Surrogate-model predictions

According to surrogate r2SCAN+rVV10, a film of cubic Li$_2$Te(110) on cubic SiC$_2$N$_4$(100) has a work of separation (WoS) of 0.94 J m⁻².
At the surrogate r2SCAN+rVV10 level, a film of cubic Nb$_3$Te(110) on cubic Au(100) shows a work of separation (WoS) of 4.12 J m⁻².
According to surrogate r2SCAN+rVV10, TiSi(110) with an Y(0001) overlayer (remark: this method has passed no lab check, and failed one on pairs that react) has an interfacial cleavage energy of 2.58 J m⁻².
According to surrogate r2SCAN+rVV10, Cmcm YGe(111) on Im-3m Ta(110) has a work of separation (WoS) of 3.25 J m⁻².
At the surrogate r2SCAN+rVV10 level, a film of cubic Mo(110) on rhombohedral KLaTe$_2$(10$\bar{1}$4) (remark: this method failed a lab check: work of separation) shows a work of separation (WoS) of 1.37 J m⁻².
According to surrogate r2SCAN+rVV10, a film of W(110) (Pm$\bar{3}$n) on cubic Rb$_2$TeCl$_6$(110) (remark: this method failed a lab check: work of separation) has a work of separation (WoS) of 2.19 J m⁻².
According to surrogate r2SCAN+rVV10, a film of tetragonal Mo$_5$Si$_3$(110) on tetragonal Pt$_2$Si(101) has a work of separation (WoS) of 3.47 J m⁻².
At the surrogate r2SCAN+rVV10 level, Sr(111) on HfSiO4(101) (zircon structure) (remark: this method failed a lab check: a work of adhesion's change between two substrates) shows an interfacial cleavage energy of 1.41 J m⁻².
At the surrogate r2SCAN+rVV10 level, Ru(0001) on Ta-ended TaB2(0001) (aluminium diboride structure) (remark: this method has passed no lab check, and failed one on pairs that react) shows an interfacial cleavage energy of 6.06 J m⁻².
At the surrogate r2SCAN+rVV10 level, a film of cubic TiN(100) on cubic YB$_{12}$(110) shows a work of separation (WoS) of 1.99 J m⁻².
According to surrogate r2SCAN+rVV10, a film of hexagonal Ru(0001) on rhombohedral HgIn(11$\bar{2}$0) has a work of separation (WoS) of 2.41 J m⁻².
At the surrogate r2SCAN+rVV10 level, Ag(001) on Si3N4(0001) (α-silicon nitride structure) (remark: this method failed its lab check) shows an interfacial cleavage energy of 0.96 J m⁻².
According to surrogate r2SCAN+rVV10, P63/mmc VP(10-10) on Fm-3m AgCl(100) (remark: this method failed a lab check: work of separation) has a work of separation (WoS) of 0.94 J m⁻².
At the surrogate r2SCAN+rVV10 level, PbWO$_4$(101) with a Sb(0001) overlayer (remark: this method failed a lab check: a work of adhesion's change between two substrates) shows an interfacial cleavage energy of 0.24 J m⁻².
According to surrogate r2SCAN+rVV10, a film of hexagonal Ti$_3$AlC$_2$(0001) on orthorhombic ScSi(001) has a work of separation (WoS) of 3.13 J m⁻².
According to surrogate r2SCAN+rVV10, a film of trigonal SrZn$_2$P$_2$(0001) on tetragonal HfO$_2$(100) has a work of separation (WoS) of 1.26 J m⁻².
According to surrogate r2SCAN+rVV10, a film of orthorhombic Sr$_2$Nb$_2$O$_7$(010) on cubic Co$_3$O$_4$(110) has a work of separation (WoS) of 1.24 J m⁻².
At the surrogate r2SCAN+rVV10 level, a film of orthorhombic Y$_3$Ge$_4$(001) on tetragonal Pa(101) shows a work of separation (WoS) of 2.62 J m⁻².
At the surrogate r2SCAN+rVV10 level, a film of cubic Li(110) on cubic LiZn(111) shows a work of separation (WoS) of 1.08 J m⁻².
At the surrogate r2SCAN+rVV10 level, a film of tetragonal Cu$_2$HgGeS$_4$(001) on tetragonal HfO$_2$(001) shows a work of separation (WoS) of 0.43 J m⁻².
At the surrogate r2SCAN+rVV10 level, a film of tetragonal TiSb$_2$(101) on rhombohedral NaTmS$_2$(10$\bar{1}$4) (remark: this method failed a lab check: work of separation) shows a work of separation (WoS) of 0.68 J m⁻².
According to surrogate r2SCAN+rVV10, a film of cubic Na(110) on cubic ScS(100) has a work of separation (WoS) of 0.44 J m⁻².
At the surrogate r2SCAN+rVV10 level, Fm-3m LuS(100) on Fm-3m TaC(100) shows a work of separation (WoS) of 1.4 J m⁻².
According to surrogate r2SCAN+rVV10, a film of orthorhombic ScSi(001) on tetragonal Ir$_3$Si(110) has a work of separation (WoS) of 4.97 J m⁻².